# Machine-learning estimates for materials that may not exist (not calculations)

compound	functional	remark	effective workfunction Φ_eff [eV]
a-Al2O3 covered by BaAu	ML-r2SCAN meta-GGA	a learned potential made the glass; this method failed a lab check	3.27
a-HfO2 covered by crystalline TiWN2, interfacial oxygen 4.5 nm⁻²	ML-r2SCAN meta-GGA	a learned potential made the glass; this method failed a lab check	4.89
largely disordered Tl3Hf on amorphous ZrO2 with 7 O/nm² between them	ML-r2SCAN meta-GGA	a learned potential made the glass; this method failed a lab check	4.16
a-Al2O3 covered by MoSn	ML-r2SCAN meta-GGA	a learned potential made the glass; this method failed a lab check	4.40
a-ZrO2 covered by AuGa	ML-r2SCAN meta-GGA	a learned potential made the glass; this method failed a lab check	4.08
a-SiO2 covered by crystalline Ti	ML-r2SCAN meta-GGA	a learned potential made the glass; this method failed a lab check	3.70
a-ZrO2 covered by crystalline Nb3HfC4, interfacial oxygen 2 nm⁻²	ML-r2SCAN meta-GGA	a learned potential made the glass; this method failed a lab check	3.77
a-SiO2 covered by crystalline TiAlN2	ML-r2SCAN meta-GGA	a learned potential made the glass; this method failed a lab check	3.19
a-HfO2 covered by BeW	ML-r2SCAN meta-GGA	a learned potential made the glass; this method failed a lab check	3.76
a-HfO2 covered by MgNi	ML-r2SCAN meta-GGA	a learned potential made the glass; this method failed a lab check	3.39
a-Al2O3 covered by MnMo	ML-r2SCAN meta-GGA	a learned potential made the glass; this method failed a lab check	4.04
Ca3Mn on amorphous Al2O3 with 4.5 O/nm² between them	ML-r2SCAN meta-GGA	a learned potential made the glass; this method failed a lab check	3.21